# Approximate values from a learned model

Calculations on the cubic Ir (100)/rhombohedral GeTe (11-20) interface with ML-r2SCAN+rVV10 yield a shortest distance across of 2.42 Å.

Calculations on I-42m Cu2ZnGeSe4(001) on Pm-3m BaSnO3(100) with ML-r2SCAN+rVV10 yield a shortest distance across of 1.96 Å.

With ML-r2SCAN+rVV10, we obtain for Pm-3m MgPd(110) on P42/mnm MnO2(100) a shortest distance across of 1.92 Å.

Calculations on Cmcm VB(010) on Aem2 Bi2TeO5(100) with ML-r2SCAN+rVV10 yield a shortest distance across of 1.80 Å.

Calculations on P42/mnm TaO2(100) on Pm-3m HfIr3(100), fit 3 with ML-r2SCAN+rVV10 yield a shortest distance across of 2.02 Å.

Calculations on the AlB2-type YSi2 (10-10)/tetragonal AlGaAs2 (100) [zincblende (110)] interface with ML-r2SCAN+rVV10 yield a shortest distance across of 2.39 Å.

Calculations on the fluorite-type PtIn2 (111)/trigonal Ac2O3 (0001) interface with ML-r2SCAN+rVV10 yield a shortest distance across of 2.30 Å.

Calculations on the tetragonal ZrO2 (001)/wurtz-stannite AgCd2GaS4 (100) interface with ML-r2SCAN+rVV10 yield a shortest distance across of 2.17 Å.

Calculations on the orthorhombic CaCl2 (110)/bcc W (110) interface with ML-r2SCAN+rVV10 yield a shortest distance across of 2.49 Å.

Calculations on the rock-salt KF (100)/hexagonal ZnO (10-10) interface with ML-r2SCAN+rVV10 yield a shortest distance across of 2.03 Å.

Calculations on the cubic CdSe (110)/WC-type MoP (10-11) interface with ML-r2SCAN+rVV10 yield a shortest distance across of 2.51 Å.

With ML-r2SCAN+rVV10, we obtain for the fcc Rh (111)/tetragonal NbP (101) interface a shortest distance across of 2.20 Å.

Calculations on the fcc Ag (111)/cubic Fe3O4 (111) interface with ML-r2SCAN+rVV10 yield a shortest distance across of 2.40 Å.

With ML-r2SCAN+rVV10, we obtain for Pm-3m YZn(110) on Fm-3m RbH(100), fit 2 a shortest distance across of 2.01 Å.

With ML-r2SCAN+rVV10, we obtain for F-43m ScNiSb(100) on P-4m2 CdZnTe2(100) [zincblende (110)] a shortest distance across of 2.47 Å.

With ML-r2SCAN+rVV10, we obtain for P4/mmm MnIr(110) on Fm-3m CrN(100) a shortest distance across of 2.01 Å.

With ML-r2SCAN+rVV10, we obtain for I41/amd TiO2(112) on R-3m RbSmO2(10-14) a shortest distance across of 1.88 Å.

With ML-r2SCAN+rVV10, we obtain for the cubic CoAl (111)/monoclinic InGa3N4 (010) [wurtzite (11-20)] interface a shortest distance across of 1.81 Å.

With ML-r2SCAN+rVV10, we obtain for Fm-3m ErAs(100) on R-3m KDyS2(10-14) a shortest distance across of 2.80 Å.

Calculations on the bcc W (110)/hexagonal NiSb (10-11) interface with ML-r2SCAN+rVV10 yield a shortest distance across of 2.42 Å.

With ML-r2SCAN+rVV10, we obtain for the orthorhombic Na2PtO2 (011)/hexagonal HfB2 (11-20) interface a shortest distance across of 1.95 Å.

With ML-r2SCAN+rVV10, we obtain for the rhombohedral AlF3 (01-12)/β-W (110) interface a shortest distance across of 2.13 Å.

Calculations on the WC-type ZrTe (10-11)/CsCl-type PrHg (110) interface, fit 3 with ML-r2SCAN+rVV10 yield a shortest distance across of 2.91 Å.

With ML-r2SCAN+rVV10, we obtain for the cubic Cs2TeBr6 (111)/rock-salt KH (100) interface a shortest distance across of 3.34 Å.